## Sc<sub>2</sub>PbCs<sub>2</sub>S<sub>6</sub> (space group C2/m)
ML-r2SCAN+rVV10 shifted to the HSE06 gap results
lowest photon energy with direct absorption coefficient α<sub>dir</sub> ≥ 10 μm⁻¹: 2.4 eV

## barium praseodymium palladium oxide (BaPr$_2$PdO$_5$) (space group P4/mbm)
ML-r2SCAN shifted to the HSE06 gap results
lowest photon energy with direct absorption coefficient α<sub>dir</sub> ≥ 10 μm⁻¹: 4.6 eV

## NaNO3 (space group R-3c)
ML-r2SCAN shifted to the HSE06 gap results
lowest photon energy with direct absorption coefficient α<sub>dir</sub> ≥ 10 μm⁻¹: 6.3 eV

## K4CdP2 (space group R-3m)
ML-r2SCAN+rVV10 shifted to the HSE06 gap results
lowest photon energy with direct absorption coefficient α<sub>dir</sub> ≥ 10 μm⁻¹: 2.7 eV

## PdCdSr<sub>3</sub>O<sub>6</sub> (space group R-3c)
ML-r2SCAN shifted to the HSE06 gap results
lowest photon energy with direct absorption coefficient α<sub>dir</sub> ≥ 10 μm⁻¹: 3.9 eV

## C5H4SeClCuN (space group P21/c)
ML-r2SCAN+rVV10 shifted to the HSE06 gap results
lowest photon energy with direct absorption coefficient α<sub>dir</sub> ≥ 10 μm⁻¹: 2.7 eV

## HgMn2Fe2(PO4)4 (space group P1)
ML-r2SCAN+U shifted to the HSE06 gap results
lowest photon energy with direct absorption coefficient α<sub>dir</sub> ≥ 10 μm⁻¹: 2.3 eV

## Li<sub>2</sub>FeAs<sub>2</sub>O<sub>8</sub> (space group P-1)
ML-r2SCAN+U shifted to the HSE06 gap results
lowest photon energy with direct absorption coefficient α<sub>dir</sub> ≥ 10 μm⁻¹: 2.9 eV